{"compound": "amorphous Bi0.57Ti0.18W0.14Zr0.11O1.86", "method": "ML-r²SCAN+rVV10", "remark": "a learned potential made the glass", "Young's modulus [GPa]": 59}
{"compound": "amorphous In0.43Sn0.33Zn0.18Ga0.06O1.57", "method": "ML-r²SCAN+rVV10", "remark": "a learned potential made the glass", "Young's modulus [GPa]": 113}
{"compound": "amorphous Pt90Al7Zr2Si1 oxynitride with 33% N", "method": "ML-r²SCAN+rVV10", "remark": "a learned potential made the glass", "Young's modulus [GPa]": 95}
{"compound": "amorphous boron-nitrogen-hydrogen (35 at.% B, 14 at.% N and 51 at.% H, mass density 2.428 g cm⁻³)", "method": "ML-r²SCAN+rVV10", "remark": "a learned potential made the glass", "Young's modulus [GPa]": 334}
{"compound": "amorphous H0.47N0.37Al0.16 (mass density 2.348 g cm⁻³)", "method": "ML-r²SCAN+rVV10", "remark": "a learned potential made the glass", "Young's modulus [GPa]": 165}
{"compound": "amorphous N57Ni43 oxide", "method": "ML-r²SCAN+rVV10", "remark": "a learned potential made the glass", "Young's modulus [GPa]": 52}
{"compound": "amorphous Mo0.46C0.31B0.23", "method": "ML-r²SCAN", "remark": "a learned potential made the glass; the modulus is about 15% above a fully relaxed glass's", "Young's modulus [GPa]": 253}
{"compound": "amorphous In0.67As0.17Se0.16", "method": "ML-r²SCAN+rVV10", "remark": "a learned potential made the glass", "Young's modulus [GPa]": 43}
{"compound": "amorphous Si62C29O9 at 2.501 g/cm³", "method": "ML-r²SCAN+rVV10", "remark": "a learned potential made the glass", "Young's modulus [GPa]": 165}
{"compound": "amorphous Si0.75Ti0.21Al0.04O1.98", "method": "ML-r²SCAN+rVV10", "remark": "a learned potential made the glass", "Young's modulus [GPa]": 64}
{"compound": "amorphous C54Zr46 at 2.610 g/cm³", "method": "ML-r²SCAN+rVV10", "remark": "a learned potential made the glass", "Young's modulus [GPa]": 214}
{"compound": "amorphous Fe0.62Nb0.29P0.09", "method": "ML-r²SCAN", "remark": "a learned potential made the glass; the modulus is about 15% above a fully relaxed glass's", "Young's modulus [GPa]": 144}